KCu2AuSe3O10 (space group C2/c, #15), T = 300 K by ML-r2SCAN → isotopically pure lattice thermal conductivity 1.23 W/(m K)
LiBaAs (space group P-6m2, #187), T = 300 K by ML-r2SCAN+rVV10 → isotopically pure lattice thermal conductivity 4.1 W/(m K)
BaLa2ZnO5 (space group Pnma, #62), T = 300 K by ML-r2SCAN+U → isotopically pure lattice thermal conductivity 1.97 W/(m K)
Cd2ZnTe3 (space group Cmc21, #36), temperature: 300 by ML-r2SCAN → mean lattice thermal conductivity with one isotope of each element at 300 K by the Boltzmann equation in r2SCAN 4.3 W/(m K)
AlAgB2MoO8 (space group R-3m, #166), T = 300 K by ML-r2SCAN → isotopically pure lattice thermal conductivity 2.87 W/(m K)
Zn4Cd2Te3S3 (space group I-42d, #122), T = 300 K by ML-r2SCAN+rVV10 → isotopically pure lattice thermal conductivity 5.6 W/(m K)
SrGeO2(OH)2 (space group Fdd2), at 300 K by ML-r2SCAN+U → isotopically pure lattice thermal conductivity 2.46 W/(m K)
K4BiSbCl12 (space group I41/amd, #141), T = 300 K by ML-r2SCAN+rVV10 → isotopically pure lattice thermal conductivity 0.41 W/(m K)